Surrogate-model predictions

## 2H-MoS2, first-neighbour pair formed by Li at a site normally held by Mo and one Sr atom in place of a host Mo atom
ML-predicted HSE06 results
binding energy (positive if they attract) (Fermi level at the valence band's top): 2.08 eV

## monoclinic HfO2 (P21/c), 1NN complex of a single Sc atom replacing Hf with Na occupying one Hf site
surrogate HSE06 results
binding energy of the -2 complex: 0.21 eV

## quartz-type GeO2, Hf on Ge's site next to Mn on Ge's site
ML-estimated HSE06 results
pair binding energy at total charge -1: 0.32 eV

## hexagonal BN, complex of S substituting for N and the Ta-on-B substitution at nearest-neighbour separation
ML-predicted HSE06 results
remark: shallow levels aren't counted
+2/+1 transition level relative to the CBM (downward): 3.77 eV

## zinc-blende GaAs, complex of chlorine replacing an arsenic atom and substitutional tin on the gallium sublattice
ML-predicted HSE06 results
remark: shallow levels aren't counted
+3/+2 level relative to the VBM: 0.31 eV

## germanium, Cu_i-F_i complex
ML-estimated HSE06 results
binding energy evaluated at the valence band's top: 0.22 eV

## β-Si3N4, Cr atom at an interstitial site [+3]
surrogate HSE06 results
migration barrier: 0.56 eV

## zinc-blende ZnSe (F-43m), extra F atom between lattice sites as a nearest neighbour of one C atom in an interstitial position
surrogate HSE06 results
remark: shallow levels aren't counted
depth of the +1/0 level below the CBM: 1.35 eV